Surrogate-model predictions

[ML-predicted r²SCAN+rVV10] P4/mmm BaNb7O9(001) on F-43m InP(100) (remark: this method failed a lab check: work of separation): work of separation = 1.32 J/m2
[ML-predicted r²SCAN+rVV10] calcium stannate (10-14) (R-3)/magnesium aluminate (110) (Fd-3m) interface: work of separation = 2.07 J/m2
[ML-predicted r²SCAN+rVV10] I-42m Ag2BaGeS4(110) on Fm-3m Na2S(111): work of separation = 0.74 J/m2
[ML-predicted r²SCAN+rVV10] arsenic(0001) (R-3m)/magnesium germanium nitride (100) (Pna2_1) interface (remark: this method failed a lab check: work of separation): work of separation = 0.91 J/m2
[ML-predicted r²SCAN+rVV10] holmium monosulfide (100) (Fm-3m)/HoTl(111) (Pm-3m) interface: work of separation = 1.26 J/m2
[ML-predicted r²SCAN+rVV10] NbRh3(100) (Pm-3m)/iridium triarsenide (100) (Im-3) interface (remark: this method failed a lab check: work of separation): work of separation = 3.31 J/m2
[ML-predicted r²SCAN+rVV10] potassium chloride (001) (rock salt structure)/ruthenium(0001) interface (remark: this method failed a lab check: a work of adhesion's change between two substrates): work of separation = 0.49 J/m2
[ML-predicted r²SCAN+rVV10] scandium digermanide (010) (Cmcm)/dimolybdenum nitride (101) (I4_1/amd) interface: work of separation = 4.21 J/m2
[ML-predicted r²SCAN+rVV10] gold(111) (Fm-3m)/dimolybdenum carbide (111) (Pbcn) interface: work of separation = 3.15 J/m2
[ML-predicted r²SCAN+rVV10] Pm-3m PdCu3(111) on P63/mmc Mg(10-10): work of separation = 2.57 J/m2
[ML-predicted r²SCAN+rVV10] barium zinc oxysulfide (010) (Cmcm)/indium arsenide (100) (F-43m) interface: work of separation = 0.54 J/m2
[ML-predicted r²SCAN+rVV10] I4/mcm Co2B(101) on P63/mmc Pr(0001): work of separation = 3.42 J/m2